Properties predicted by machine learning for real and hypothetical materials (not first-principles results):

We ran ML-r²SCAN+U on Y2Mn2CoMoWO11 in I-4 and found that its conduction-band effective mass is 3.3 mₑ.
When GaLaSiY in #38 is calculated with ML-DFT (r2SCAN), the shear modulus is 48.8 GPa.
When ML MoSi2N4 on a Sb(0001) electrode is calculated with ML-r²SCAN+rVV10, the unrelaxed interfacial cleavage energy is 0.24 J/m^2.
When the LaRhZr(112) surface in #129 is calculated with ML-r²SCAN+rVV10, the surface energy is 1.41 J/m^2.
We ran ML-DFT (r2SCAN) on VP4/BP(110) and found that its interfacial energy σ is 1.83 J/m^2.
We ran ML-DFT (r2SCAN) on GaVO4 (gallium vanadate) in #152 and found that its heat of formation is -2.32 eV per atom.
When Sn(100) on LiCl(001) (rock salt structure) is calculated with ML-r²SCAN+rVV10 with HSE06 band edges, the φ_Bn is 4.02 eV.
When the junction between In0.25Al0.75P and Al0.5Ga0.5As0.9375Sb0.0625, coherently strained to (001)-oriented InP is calculated with ML-HSE06 + spin-orbit coupling (remark: this method failed a lab check), the VBO (In0.25Al0.75P − Al0.5Ga0.5As0.9375Sb0.0625) is -0.53 eV.